A fitted model's guesses for possibly hypothetical materials (not first-principles results).

1. barium hafnium selenide Ba5Hf4Se13 in I4/mmm, #139, (1 0 3) surface: ML-r2SCAN+rVV10 valence band maximum below the vacuum level 4.7 eV
2. cadmium thiogallate in P-3m1, #164, (0001) surface: ML-r2SCAN+rVV10 valence band maximum below the vacuum level 5.3 eV
3. Ca4Mn3Hg2P6O24 in P21/c, #14, (0 1 1) surface: ML-r2SCAN+U valence band maximum below the vacuum level 5.8 eV
4. calcium tin oxide CaSnO2 in Fd-3m, #227, (1 0 0) surface: ML-DFT (r2SCAN) valence band maximum below the vacuum level 3.9 eV
5. FrSeS in C2, #5, (0 0 1) surface: ML-r2SCAN+rVV10 valence band maximum below the vacuum level 3.8 eV
6. calcium silver iodide Ca2AgI5 in C2/m, #12, (0 1 0) surface: ML-r2SCAN+rVV10 valence band maximum below the vacuum level 6.3 eV
7. intermetallic Cs2CdSn in Cmcm, #63, (1 0 0) surface: ML-r2SCAN+rVV10 valence band maximum below the vacuum level 1.6 eV
8. RbGeSbO4 in Pc, (010) surface: ML-r2SCAN+U valence band maximum below the vacuum level 5.5 eV
9. PbHf2O5 in P21/c, (100) surface: ML-DFT (r2SCAN) valence band maximum below the vacuum level 5.5 eV
10. Na4NpS5 in I4/m, (101) surface: ML-DFT (r2SCAN) valence band maximum below the vacuum level 4.9 eV
11. sodium barium bromide NaBaBr3 in Cmcm, #63, (0 1 0) surface: ML-r2SCAN+rVV10 valence band maximum below the vacuum level 6.6 eV
12. Rb8Ca8Lu8Se3S21 in Cmcm, #63, (0 1 0) surface: ML-DFT (r2SCAN) valence band maximum below the vacuum level 2.1 eV
13. thallium scandium selenide TlScSe2 in C222, #21, (0 1 0) surface: ML-DFT (r2SCAN) valence band maximum below the vacuum level 4.7 eV
14. Ba6Fe8S15 in I4/m, (101) surface: ML-r2SCAN+rVV10 valence band maximum below the vacuum level 4.3 eV
15. chromium(III) bromide in P21/m, #11, (0 0 1) surface: ML-r2SCAN+D4 valence band maximum below the vacuum level 6.9 eV
16. LaLuO3 in Pnma, (210) surface: ML-DFT (r2SCAN) valence band maximum below the vacuum level 5.5 eV